Rough figures, taken from calculations and perturbed at random

When interstitial N next to interstitial N in monoclinic HfO2 (space group P21/c) is calculated with approximate HSE06, the (+4/+2) charge transition level below the CBM is 4.4 eV.